Estimated by a model fitted to DFT

{"compound": "Pm-3m ScAl3(110)/Fm-3m Li3Sb(110)", "method": "ML-predicted r2SCAN+rVV10", "remark": "this method failed a lab check: work of separation", "work of separation [J/m²]": 1.22}
{"compound": "I4/mmm TiH2(101)/Pnma MoO3(100)", "method": "ML-predicted r2SCAN+rVV10", "remark": "this method failed a lab check: work of separation", "work of separation [J/m²]": 1.72}
{"compound": "I-42m Zr3GeO8(001) on P42/mcm AgTaF6(001)", "method": "ML-predicted r2SCAN+rVV10", "work of separation [J/m²]": 0.65}
{"compound": "Fm-3m Ca(110) on P3221 SiO2(01-11)", "method": "ML-predicted r2SCAN+rVV10", "remark": "this method failed a lab check: work of separation", "work of separation [J/m²]": 2.36}
{"compound": "Pmmn CuTe(001) on Pbam Ru5Si3(110)", "method": "ML-predicted r2SCAN+rVV10", "work of separation [J/m²]": 1.77}
{"compound": "C2/m Sr2Ru3O10(10-1)/Pnma Ir3Si4(100)", "method": "ML-predicted r2SCAN+rVV10", "work of separation [J/m²]": 3.68}
{"compound": "P6_3/mmc AuSn(0001)/R-3 BiI3(0001)", "method": "ML-predicted r2SCAN+rVV10", "remark": "this method failed a lab check: work of separation", "work of separation [J/m²]": 0.37}
{"compound": "I4_1/amd In2S3(001)/Pnma MoO3(100)", "method": "ML-predicted r2SCAN+rVV10", "work of separation [J/m²]": 0.35}
{"compound": "Cmcm Hf3AlN(001) on Pnma K2SO4(100)", "method": "ML-predicted r2SCAN+rVV10", "remark": "this method failed a lab check: work of separation", "work of separation [J/m²]": 0.77}
{"compound": "Cu(001) coating on Mo2B(101)", "method": "ML-predicted r2SCAN+rVV10", "remark": "this method has passed no lab check, and failed one on pairs that react", "work of separation [J/m²]": 3.73}
{"compound": "Cmc2_1 Gd3GaO6(110)/P-3m1 BaMg2P2(10-11)", "method": "ML-predicted r2SCAN+rVV10", "work of separation [J/m²]": 1.03}
{"compound": "P-3m1 CaMg2Sb2(0001)/P-3c1 Mg4Nb2O9(0001)", "method": "ML-predicted r2SCAN+rVV10", "work of separation [J/m²]": 1.04}
{"compound": "Fm-3m Pt(111)/Pm-3n Mo3Ga(100)", "method": "ML-predicted r2SCAN+rVV10", "work of separation [J/m²]": 5.04}
{"compound": "I4/mmm Pt2Si(112)/Cmcm InI(010)", "method": "ML-predicted r2SCAN+rVV10", "remark": "this method failed a lab check: work of separation", "work of separation [J/m²]": 1.1}
{"compound": "Cmcm Zr3AlN(001) on P2/c GdTaO4(010)", "method": "ML-predicted r2SCAN+rVV10", "remark": "this method failed a lab check: work of separation", "work of separation [J/m²]": 1.63}
{"compound": "Pm-3m NbIr3(111)/Fd-3m YPt2(111)", "method": "ML-predicted r2SCAN+rVV10", "work of separation [J/m²]": 4.42}